Estimates, from a fitted model

Columns: ML-estimated linear thermal expansion coefficient [10⁻⁶/K]; ML-estimated mean atomic volume [Å³ per atom]
Yb₂RuPtSb₂ = 11.9, 21.2
Pt0.94Ni0.06 = 9.4, 14.85
InCu₃ = 18.6, 13.94
Sr₂PO₄OH = 13.6, 12.86
ScGaO₃ = 8.0, 10.99
Ir₀.₉Rh₀.₁ = 6.7, 14.06
BiAgISCl = 19.7, 27.4
Mo₁₀O₂₉ = 17.5, 12.88
Ca₃YV₅O₁₇ = 6.3, 13.65
Fe2.8Al0.2O4 = 10.1, 10.27
monoclinic Na₂Ge₃Mo₃O₁₆ (C2, no. 5) = 15.0, 13.28
Fe₁.₁₃Rh₀.₈₇ = 9.7, 13.21
Sn₃P₂O₁₁ = 5.7, 12.48
Mo₀.₇V₀.₃ = 6.3, 14.98
Mn₂₃B₆ = 13.4, 10.32
ZrNiGe = 10.0, 15.57
Ti₀.₉₉Mg₀.₀₁O₂ = 7.0, 10.70
Li0.9Cu0.05NbSe0.24O2.76 (R3c) = 13.1, 11.60
Ce₂.₇Dy₀.₃InO₀.₈₇ = 13.4, 25.5
InAgHg₂Se₄ = 4.0, 27.8
CdBi = 16.2, 30.1
Sc₄NiCO₉ = 9.4, 10.76
Zr2OSe (P63/mmc) = 10.3, 15.96
tetragonal Ce₂NiC₂ (P4₂/mnm, no. 136) = 10.1, 16.78